Estimates, from a fitted model

For each compound: ML-estimated bulk modulus K [GPa]; ML-estimated atomic volume [Å³]; ML-estimated heat conductivity [W/(m K)]; ML-estimated highest Γ-point phonon frequency [wavenumbers]; ML-estimated enthalpy of formation [eV per atom]
FeSn3 | 78 20.8 8.0 208 -0.02
SmMnPd | 78 20.3 8.8 205 -0.56
La0.46Ce0.54B6 | 179 10.14 47.2 1244 -0.56
SrCe6NiGe2O15 | 131 14.27 1.83 739 -3.2
Ca6Ni0.2Pd0.8S8 | 62 22.3 2.20 348 -2.0
Sc1.3Zr0.5F2.7 | 70 14.46 2.77 523 -3.4
ScBiTeO6 | 137 13.41 3.71 714 -2.0
Ti0.73V0.27 | 108 16.52 14.1 282 0.00